{"compound": "Ga2S2BrCl", "space_group": "P1", "method": "ML-r2SCAN+rVV10, quasi-harmonic to first order", "mean linear thermal expansion coefficient at 300 K from r2SCAN [ppm/°C]": 17.2}
{"compound": "Ga3BSb4", "space_group": "P-43m", "method": "ML-r2SCAN+rVV10", "mean linear CTE at 300 K [ppm/°C]": 6.2}
{"compound": "TiCoRh8", "space_group": "C2", "method": "ML-r²SCAN", "mean linear CTE at 300 K [ppm/°C]": 9.0}
{"compound": "CuGeSSn", "space_group": "R3m, no. 160", "method": "ML-r2SCAN+rVV10, quasi-harmonic to first order", "mean linear thermal expansion coefficient at 300 K from r2SCAN [ppm/°C]": 9.9}